ML-r2SCAN+rVV10 gives Sr2SiTe2S2 [#11] (calculated at 300 K) a lattice thermal conductivity κ_pure of isotopically pure material of 0.99 W m⁻¹ K⁻¹. ML-r2SCAN meta-GGA predicts that Al4SnSb2Te [P-42m] (temperature: 300) has an isotropic average of the lattice thermal conductivity tensor at room temperature without isotopic disorder (phonon Boltzmann equation, r2SCAN meta-GGA) of 32.0 W m⁻¹ K⁻¹. ML-r2SCAN meta-GGA predicts that K3AuS2 [#167] (calculated at 300 K) has a lattice thermal conductivity κ_pure of isotopically pure material of 1.58 W m⁻¹ K⁻¹. ML-r2SCAN+rVV10 gives Rb3Ga2Si2P13 [#44] (calculated at 300 K) a lattice thermal conductivity κ_pure of isotopically pure material of 1.52 W m⁻¹ K⁻¹. ML-r2SCAN meta-GGA gives Ca2Zn7F18 [P-1] (at 300 K) a lattice thermal conductivity κ_pure of isotopically pure material of 2.14 W m⁻¹ K⁻¹. ML-r2SCAN meta-GGA predicts that CaYAlPoO6 [#15] (calculated at 300 K) has a lattice thermal conductivity κ_pure of isotopically pure material of 2.98 W m⁻¹ K⁻¹. ML-r2SCAN meta-GGA predicts that TiCd2GeN4 [#2] (calculated at 300 K) has a lattice thermal conductivity κ_pure of isotopically pure material of 14.9 W m⁻¹ K⁻¹. ML-r2SCAN meta-GGA predicts that MgAg6Pt3O9 [#148] (calculated at 300 K) has a lattice thermal conductivity κ_pure of isotopically pure material of 3.6 W m⁻¹ K⁻¹. ML-r2SCAN meta-GGA gives BaSc2(P2O7)2 [#2] (calculated at 300 K) a lattice thermal conductivity κ_pure of isotopically pure material of 2.26 W m⁻¹ K⁻¹. ML-r2SCAN meta-GGA predicts that Ba3Lu2Ca2Zn3O11 [#216] (temperature: 300) has an isotropic average of the lattice thermal conductivity tensor at room temperature without isotopic disorder (phonon Boltzmann equation, r2SCAN meta-GGA) of 2.24 W m⁻¹ K⁻¹. ML-r2SCAN meta-GGA gives Si2O3(CN2) [#155] (calculated at 300 K) a lattice thermal conductivity κ_pure of isotopically pure material of 5.6 W m⁻¹ K⁻¹. ML-r2SCAN meta-GGA gives ZnP3 [#113] (calculated at 300 K) a lattice thermal conductivity κ_pure of isotopically pure material of 12.7 W m⁻¹ K⁻¹. ML-r2SCAN meta-GGA gives AgGaO2 [#166] (calculated at 300 K) a lattice thermal conductivity κ_pure of isotopically pure material of 23.8 W m⁻¹ K⁻¹. ML-r2SCAN+rVV10 gives Si2BiS5 [#1] (calculated at 300 K) a lattice thermal conductivity κ_pure of isotopically pure material of 1.53 W m⁻¹ K⁻¹. ML-r2SCAN+rVV10 gives MgCd2Ga3Sb3S3 [#6] (calculated at 300 K) a lattice thermal conductivity κ_pure of isotopically pure material of 5.5 W m⁻¹ K⁻¹. ML-r2SCAN+U predicts that Ni2V3O8 [C2/m] (at 300 K) has a lattice thermal conductivity κ_pure of isotopically pure material of 7.9 W m⁻¹ K⁻¹.